BaBe<sub>2</sub>N<sub>2</sub> [I4/mcm, tetragonal], native N interstitial, under the most favorable growth conditions for the defect by ML-r²SCAN with HSE06 band edges (remark: further charges may be stable) => E<sub>form</sub> (E<sub>F</sub> at midgap) 2.95 eV
amorphous Y<sub>0.63</sub>Si<sub>0.37</sub>O<sub>0.71</sub>N<sub>0.65</sub> by ML-r²SCAN+rVV10 (remark: a learned potential made the glass) => volumetric mass density 4.49 g/cm3
tetragonal Mn<sub>2</sub>Au(001)/orthorhombic Ag<sub>3</sub>AsS<sub>4</sub>(010) Schottky contact by ML-r²SCAN+rVV10 with HSE06 band edges (remark: this method failed a lab check) => n-type SBH 0.80 eV
1L PdSe<sub>2</sub> on a TaN(110) electrode by ML-r²SCAN+rVV10 with HSE06 band edges (remark: this method failed a lab check) => n-type SBH 1.19 eV